Machine-learning estimates, not calculations

cubic LaPd3(110)/cubic TiPtGe(110) interface | ML-r²SCAN+rVV10 (remark: this method failed a lab check: work of separation) | work of separation W_sep: 3.39 J/m2
cubic Au(100)/tetragonal CsAuCl3(001) interface | ML-r²SCAN+rVV10 (remark: this method failed a lab check: work of separation) | work of separation W_sep: 0.25 J/m2
cubic Pd3Sn(111)/tetragonal PrSF(001) interface | ML-r²SCAN+rVV10 (remark: this method failed a lab check: work of separation) | work of separation W_sep: 1.08 J/m2
cubic HgPo(110)/hexagonal Cr2AlC(10-10) interface | ML-r²SCAN+rVV10 | work of separation W_sep: 1.22 J/m2
cubic Na(110)/orthorhombic BaI2(001) interface | ML-r²SCAN+rVV10 (remark: this method failed a lab check: work of separation) | work of separation W_sep: 0.3 J/m2
Pnma IrSi(011) on R-3m RbHoSe2(0001) | ML-r²SCAN+rVV10 (remark: this method failed a lab check: work of separation) | work of separation W_sep: 0.34 J/m2
Pm-3m RuAl(100) on I-42d ZnSnAs2(100) | ML-r²SCAN+rVV10 (remark: this method failed a lab check: work of separation) | work of separation W_sep: 4.09 J/m2
Ir(001) in contact with TiSi-terminated Ti5Si3(0001) | ML-r²SCAN+rVV10 (remark: this method has passed no lab check, and failed one on pairs that react) | work of separation W_sep: 5.4 J/m2